Estimates for ideal, clean interfaces

Calculations on P21/m TaSe3(001) on P4/mbm Mo3B2(201) with ML-r2SCAN+rVV10 yield an interfacial work of separation of 1.79 J/m^2.
With ML-r2SCAN+rVV10, we obtain for MoB2 (01-12) on top of ThTe (100) an interfacial work of separation of 3.88 J/m^2.
With ML-r2SCAN+rVV10, we obtain for Fm-3m LuN(100) on P41212 TeO2(101) an interfacial work of separation of 1.35 J/m^2.
Calculations on P-31c Ti3O(10-10) on P-6m2 ZrTe(10-11) with ML-r2SCAN+rVV10 yield an interfacial work of separation of 2.69 J/m^2.